Estimated by a model fitted to DFT

crystal, theory, remark, work of separation [J/m²]
BaHCl(001) (P4/nmm) covered by TiSi(210) (Pnma), surrogate r²SCAN+rVV10, this method failed a lab check: work of separation, 0.48
ZnTe(110) (F-43m) covered by Os(0001) (P63/mmc), surrogate r²SCAN+rVV10, this method failed a lab check: work of separation, 1.84
Y2BiO2(103) (I4/mmm) covered by TaN(11-20) (P-62m), surrogate r²SCAN+rVV10, -, 1.62
Os(0001)/PbWO4(101), surrogate r²SCAN+rVV10, this method failed a lab check: a work of adhesion's change between two substrates, 0.88
Pnma PtSi(100) on Pmn21 WTe2(001), surrogate r²SCAN+rVV10, -, 0.75
PtGeSe(010) (Pca21) covered by LaCuOS(102) (P4/nmm), surrogate r²SCAN+rVV10, -, 0.62
Mo(111) (Im-3m) covered by ScB2(11-20) (P6/mmm), surrogate r²SCAN+rVV10, -, 4.16
Ni(100) (Fm-3m) covered by Cd(0001) (P63/mmc), surrogate r²SCAN+rVV10, -, 2.79